Li2 S4 Sn1 Zn1 in Pmn2_1, no. 31 was studied in ML-r2SCAN (remark: without LO-TO splitting), where its top optical phonon equals 406 cm⁻¹.
Al0.9375Ga0.0625As0.125Sb0.875/AlAsSb (Sb fraction 0.4375), strained to InAs (110) was studied in ML-HSE06 + spin-orbit coupling (remark: this method failed a lab check), where its hole barrier from the first layer into the second equals 0.20 eV.
Within ML-r2SCAN with HSE06's shift, a-Ta19.6Al8Y4.5O67.8 (remark: a learned potential made the glass; this method failed a lab check) is found to have an estimated Tauc gap of 4.86 eV.
Ge2 Mn2 Pr1 in I4/mmm, no. 139 was studied in ML-PBEsol, where its resistivity at 300 K equals 110 μΩ cm.
A neutral Zn vacancy defect (Vac_Zn) in Cu6 Ti1 Zn1 in Pmm2, no. 25 (Zn-rich) was studied in ML-r2SCAN+rVV10, where its defect formation energy equals 1.69 eV.
Within ML-r2SCAN, CaTi on an a-Al2O3 substrate (remark: a learned potential made the glass) is found to have a unrelaxed work of separation of 2.96 J/m².
Within ML-r2SCAN+U, K2Co(H2P2O7)2·2H2O in P-1, no. 2 (at 300 K) is found to have an isotopically pure lattice thermal conductivity of 1.15 W/(m K).
Within ML-r2SCAN+rVV10, amorphous germanium-arsenic-antimony-tellurium (20 at.% Ge, 36 at.% As, 19 at.% Sb and 25 at.% Te) (remark: a learned potential made the glass) is found to have a density of 5.46 g/cm³.
N incorporated on the S sublattice (N_S) in As1 Bi2 S2 in C2/m, no. 12 was studied in ML-HSE06 (remark: further charges may be stable), where its transition level above valence band (0/-1) equals 0.00 eV.
Within ML-r2SCAN, Cu6 Ga1 Pt1 in P-6m2, no. 187 is found to have a bulk modulus of 170 GPa.
A neutral Sb vacancy defect (Vac_Sb) in As7 Bi8 Sb1 in F-43m, no. 216 (Sb-rich) was studied in ML-r2SCAN+rVV10, where its defect formation energy equals 1.30 eV.
Within ML-r2SCAN, largely disordered Zr3Nb on amorphous ZrO2 with 4.5 O/nm² between them (remark: a learned potential made the glass; this method failed a lab check) is found to have an effective work function of 3.57 eV.
amorphous Nb/Si-doped TiO2 (14 cation % Nb and 7 cation % Si) was studied in ML-r2SCAN+rVV10 (remark: a learned potential made the glass), where its density equals 3.91 g/cm³.
The (11-1) surface of BiF5 in C2/c (from the bulk band edges) was studied in ML-HSE06, where its ionization potential equals 11.96 eV.
Within ML-r2SCAN, a-Al26.1La9Y7.7O43.5N13.7 (remark: a learned potential made the glass) is found to have a static dielectric constant of 15.0.
Within ML-r2SCAN+rVV10, a neutral Ge vacancy defect (Va_Ge) in Ge1 S8 V4 in I-4m2, no. 119 (Ge-rich) is found to have a defect formation energy of 1.54 eV.